* WTiB2 (Cmcm, No. 63): ML-r2SCAN highest plasma frequency 3.96 eV
* VLi2AgSe4 (P4mm, No. 99): ML-r2SCAN+rVV10 and r2SCAN strongest infrared line's intensity 520 km/mol
* Pd2CuGa3Zn (P-6m2, No. 187): ML-r2SCAN net magnetic moment 0.000 μB/atom
* Al4Nd4O11 (Pm, No. 6), T = 300 K: ML-r2SCAN heat capacity weighted anharmonic linewidth percent of frequency 1.88
* CuRaTe2S4 (I-42m, No. 121): ML-r2SCAN absorption of a small sphere in water (700 to 1350 nm) 9.4 μm²/μm³
* Ni5GeSe2 (I4/mmm): ML-r2SCAN+rVV10 elastic constant (C11) 163 GPa
* CaSbF5 (P21/c): ML-r2SCAN r2SCAN gap without the coupling 4.93 eV
* SnGa4Sb2Te (I-42m, No. 121), antimony-on-tin antisite defect: ML-HSE06 (remark: further charges may be stable) transition level below conduction band (+1/0) 0.00 eV